# Neural-network predictions for materials that may not exist (not calculations)

K2SSeCl2 (#8) by ML-r2SCAN+rVV10 -> hole eff. mass 4.1 m_e
C14H12Br4 (#2) by ML-r2SCAN+rVV10 -> hole eff. mass 4.3 m_e
zircon ThGeO4 by ML-r²SCAN -> hole eff. mass 2.34 m_e
Al2GeCl8 (C2/m) by ML-r2SCAN+rVV10 -> hole eff. mass 4.0 m_e
Rb2Ag2RhO4 (C2/m) by ML-r²SCAN -> hole eff. mass 3.05 m_e
RbAsSe2 (#72) by ML-r2SCAN+rVV10 -> hole eff. mass 1.58 m_e
LiTlCuO3 (#11) by ML-r²SCAN -> hole eff. mass 2.65 m_e
Tl2GePbI2Cl4 (#11) by ML-r2SCAN+rVV10 -> hole eff. mass 0.73 m_e
Zr6Sn16TaTcO48 (#162) by ML-r²SCAN -> hole eff. mass 14.7 m_e
Cs2YMnIn3Se2O14 (#2) by ML-r²SCAN -> hole eff. mass 19.0 m_e
SeKNaBi (#164) by ML-r2SCAN+rVV10 -> hole eff. mass 1.22 m_e
Be2(BO3)F (#167) by ML-r²SCAN -> hole eff. mass 2.43 m_e